{"compound": "Ru(0001)/ML Sb2Te3 junction", "method": "ML-r²SCAN+rVV10", "work of adhesion W_adh for rigid separation [J m⁻²]": 2.0}
{"compound": "In0.75Ga0.25P–In0.75Ga0.25As0.25P0.75 heterointerface, strained to GaAs (001)", "method": "ML-HSE06 + SOC", "remark": "this method failed a lab check", "hole barrier from the first layer into the second layer [eV]": -0.2}
{"compound": "cubic ZrB12(111)/trigonal CaMg2As2(10-11) stack", "method": "ML-r²SCAN+rVV10", "remark": "this method failed a lab check", "ideal work of separation [J m⁻²]": 1.3}
{"compound": "triclinic Ca4TaN4", "space_group": "P-1", "method": "ML-r2SCAN", "static dielectric constant": 16}
{"compound": "amorphous Al0.52Hf0.44Ti0.04O1.74", "method": "ML-r²SCAN with HSE06's shift", "remark": "a learned potential made the glass; this method failed a lab check", "estimated band gap energy by the Tauc method [eV]": 4.5}
{"compound": "trigonal Nb4Fe7Sn", "space_group": "P-3m1", "system": "(21-32)-oriented surface", "method": "ML-RPBE", "DFT (RPBE) adsorption energy for H* [eV]": -0.7}
{"compound": "tetragonal Ba2LaZn3Ag6", "space_group": "P-4m2", "system": "(112)-oriented surface", "method": "ML-r2SCAN", "vacuum work function [eV]": 3.0}
{"compound": "Si0.09375Ge0.90625/Si0.125Ge0.875 on Ge(110)", "method": "ML-HSE06 + SOC", "remark": "this method failed a lab check", "electron barrier from the first layer into the second layer [eV]": 0.0}
{"compound": "rhombohedral Na9Np6Ti3Ga4Se10S18", "space_group": "R3", "method": "ML-DD-RSH-CAM with spin-orbit coupling", "estimated band-gap energy [eV]": 1.9}
{"compound": "BiB7O12", "space_group": "P1", "method": "ML-r²SCAN+rVV10, quasi-harmonic to first order", "direction-averaged linear expansion coefficient αL(300 K) computed with the r2SCAN functional [ppm/K]": 8}
{"compound": "LaGaO3–K0.5Na0.5Ta0.25Nb0.75O3 heterointerface, strained to K0.5Ag0.5Ta0.75Sb0.25O3 (001)", "method": "an ML model of a dielectric-dependent hybrid + SOC", "remark": "this method failed a lab check", "hole barrier from the first layer into the second layer [eV]": -0.1}
{"compound": "Y2Lu2Ge3O12", "space_group": "I41md", "method": "ML-HSE06", "estimated band-gap energy [eV]": 4.8}